The numbers that follow are not calculations or measurements: all are machine-learned estimates of what the specified method would give. Some random noise has been added.

As for SnO2(110) (rutile structure) covered first with 1.3e15 atoms/cm² of Cl and then with Ti(0001) (remark: this method failed a lab check: a work of adhesion's change between two substrates), the film-substrate work of separation (including relaxation, with the impurity remaining on the surface where it is more stable) with estimated r2SCAN+rVV10 comes out at about 1.00 J/m2.
According to estimated HSE06, the total cluster binding energy for a cluster of one Si and two As substituted next to a vacancy in Ge (Fd-3m) (remark: all defects neutral) equals 2.7 eV.
Result for the nearest-neighbour configuration of the Ta-on-Ge substitution and Bi at a site normally held by Ge in SiGe, estimated HSE06 level, binding energy (neutral pair relative to its separate neutral parts, positive if bound): 0.6 eV.
The segregation energy (dopant energy at the best interface site minus that inside the semiconductor) that estimated r2SCAN assigns to an interface between Cr and SiGe(001) containing Ga on the Si sublattice (remark: an idealized interface) is about -0.2 eV.
At the estimated r2SCAN+rVV10 level, the work of separation (relaxed separated slabs minus the joined interface, per unit area, with the impurity on its preferred side) for Ag(001) on rutile-type IrO2(100) with B at a dose of 1.2e15 cm^-2 where the two meet (remark: this method has passed no lab check, and failed one on pairs that react) is 2.2 J/m².
Method: estimated r2SCAN+rVV10; property: relaxed work of separation (impurity left on the energetically preferred surface); structure: the In(101)/Ta-ended TaN(0001) (tungsten carbide structure) junction incorporating 10.5 Mn atoms per square nanometre (remark: this method has passed no lab check, and failed one on pairs that react); value: about 2.9 J/m².
With the estimated r2SCAN functional, the segregation energy (negative when the best interface site is more stable than a site inside the semiconductor) for the N_i defect at the interface of amorphous Ho2Si2O7 on Si(001) (remark: an idealized interface; a learned potential made the glass) works out to about 0.1 eV.
The predicted work of separation (relaxed, with the impurity staying on whichever surface gives the lower energy) for ThO2(111) (fluorite structure) covered first with 5.8 atoms of O per square nanometre and then with Bi(0001) (remark: not checked against measurements), using estimated r2SCAN, is 0.8 J/m².
